Estimates for ideal, clean interfaces

{"compound": "Fm-3m HgPo(100) with a Pnma TiB(001) overlayer", "method": "ML-predicted r²SCAN+rVV10", "work of separation [J/m^2]": 2.8}
{"compound": "Fm-3m TbTe(100) with an Im-3m Ir3Ge7(100) overlayer", "method": "ML-predicted r²SCAN+rVV10", "work of separation [J/m^2]": 1.5}
{"compound": "Pnma CoB(001) with an I4/mmm WSi2(110) overlayer", "method": "ML-predicted r²SCAN+rVV10", "work of separation [J/m^2]": 4.1}
{"compound": "C2/m In2Ge2O7(010) with a P6222 TaGe2(0001) overlayer", "method": "ML-predicted r²SCAN+rVV10", "remark": "this method failed a lab check: work of separation", "work of separation [J/m^2]": 1.9}
{"compound": "Cm AlGa3N4(010) [wurtzite (11-20)] with an Im-3m Mo(110) overlayer", "method": "ML-predicted r²SCAN+rVV10", "remark": "this method failed a lab check: work of separation", "work of separation [J/m^2]": 3.1}
{"compound": "Cmcm Zr3AlN(021) with a Pm-3m TiRu(100) overlayer", "method": "ML-predicted r²SCAN+rVV10", "work of separation [J/m^2]": 5.3}
{"compound": "Pm-3m Ti3InN(111) on Fd-3m LuIr2(111)", "method": "ML-predicted r²SCAN+rVV10", "work of separation [J/m^2]": 5.1}
{"compound": "CuAu(101)/Ta3N5(011)", "method": "ML-predicted r²SCAN+rVV10", "remark": "this method failed its lab check", "work of separation [J/m^2]": 1.3}
{"compound": "P63/mmc Hf3Al3C5(0001) with a C2/m Hf2Te(100) overlayer", "method": "ML-predicted r²SCAN+rVV10", "work of separation [J/m^2]": 2}
{"compound": "Cmcm BaPdS2(010) with a Pna21 CdP2(100) overlayer", "method": "ML-predicted r²SCAN+rVV10", "work of separation [J/m^2]": 0.8}
{"compound": "Pm-3m ThRh3(111) with a Fm-3m TbAs(100) overlayer", "method": "ML-predicted r²SCAN+rVV10", "work of separation [J/m^2]": 2.5}
{"compound": "Fm-3m InTe(111) on P63/mmc K3P(0001)", "method": "ML-predicted r²SCAN+rVV10", "remark": "this method failed a lab check: work of separation", "work of separation [J/m^2]": 0.7}